Rough figures, taken from calculations and perturbed at random

According to approximate HSE06 hybrid DFT, the aluminum–nitrogen complex (Al_{Ga}–Nᵢ) in GaN has a binding energy Eb (positive = bound) for EF at the VBM of -0.1 eV.
According to approximate HSE06 hybrid DFT, the fluorine–magnesium complex (F_{O}–Mg_{Hf}) in ferroelectric orthorhombic HfO₂ (remark: the host may rearrange around F_O–Mg_Hf(+1); the host may rearrange around Mg_Hf(0)) has a binding energy Eb (positive = bound) for (F_{O}-Mg_{Hf})[+] from F_{O}[+] + Mg_{Hf}[0] of 0.17 eV.
According to approximate HSE06 hybrid DFT, the gallium–yttrium complex (Ga_{Hf}–Y_{Zr}) in monoclinic HfZrO₄ (Pc) (an ordered alloy) has a binding energy Eb (positive = bound) for (Ga_{Hf}-Y_{Zr})[2-] from Ga_{Hf}[-] + Y_{Zr}[-] of 0.08 eV.
According to approximate HSE06 hybrid DFT, Mg on Si's site next to Mg on Si's site in β-Si3N4 (P63/m) has a binding energy Eb (positive = bound) for (Mg_{Si}-Mg_{Si})[3-] from Mg_{Si}[2-] + Mg_{Si}[-] of -0.94 eV.
According to approximate HSE06 hybrid DFT, the germanium–phosphorus complex (Ge_{Si}–P_{Si}) in Si has a binding energy Eb (positive = bound) for neutral pair from neutral constituents of -0.57 eV.
According to approximate HSE06 hybrid DFT, the beryllium–sulfur complex (Be_{Ga}–S_{O}) in monoclinic Ga₂O₃ has a binding energy Eb (positive = bound) for neutral pair from neutral constituents of 1.55 eV.
According to approximate HSE06 hybrid DFT, the boron–nitrogen complex (B_{C}–N_{C}) in 4H-SiC has a binding energy Eb (positive = bound) for EF at midgap of 0.42 eV.
At the approximate HSE06 hybrid DFT level, the carbon–silicon complex (C_{As}–Si_{As}) in GaAs shows a binding energy Eb (positive = bound) for neutral pair from neutral constituents of -0.59 eV.
At the approximate HSE06 hybrid DFT level, the calcium–germanium complex (Ca_{Al}–Ge_{Al}) in α-Al₂O₃ shows a binding energy Eb (positive = bound) for (Ca_{Al}-Ge_{Al})[+] from Ca_{Al}[0] + Ge_{Al}[+] of 0.14 eV.
At the approximate HSE06 hybrid DFT level, Al on Zn's site next to Cl on Te's site in ZnTe (F-43m) (remark: Al_Zn–Cl_Te can rearrange into a lower defect) shows a binding energy Eb (positive = bound) for (Al_{Zn}-Cl_{Te})[2+] from Al_{Zn}[+] + Cl_{Te}[+] of -0.07 eV.
At the approximate HSE06 hybrid DFT level, the calcium–hafnium complex (Ca_{Al}–Hf_{Al}) in AlN shows a binding energy Eb (positive = bound) for EF at the CBM of -0.34 eV.
According to approximate HSE06 hybrid DFT, the aluminum–vacancy complex (Al_{Mg}–v_{O}) in MgO has a binding energy Eb (positive = bound) for (Al_{Mg}-v_{O})[2+] from Al_{Mg}[+] + v_{O}[+] of -0.19 eV.
According to approximate HSE06 hybrid DFT, the niobium–silicon complex (Nb_{Zr}–Si_{Zr}) in monoclinic ZrO₂ has a binding energy Eb (positive = bound) for (Nb_{Zr}-Si_{Zr})[2+] from Nb_{Zr}[+] + Si_{Zr}[+] of 0.23 eV.
According to approximate HSE06 hybrid DFT, the zirconium–oxygen complex (Zr_{In}–Oᵢ) in cubic In₂O₃ has a binding energy Eb (positive = bound) for (Zr_{In}-Oᵢ)[-] from Zr_{In}[+] + Oᵢ[2-] of 1.23 eV.
At the approximate HSE06 hybrid DFT level, the boron–gallium complex (B_{Ge}–Ga_{Si}) in zinc-blende SiGe (an ordered alloy) shows a binding energy Eb (positive = bound) for (B_{Ge}-Ga_{Si})[2-] from B_{Ge}[-] + Ga_{Si}[-] of -0.11 eV.
At the approximate HSE06 hybrid DFT level, the indium–hydrogen complex (In_{Cd}–Hᵢ) in CdTe shows a binding energy Eb (positive = bound) for EF at the CBM of 0.74 eV.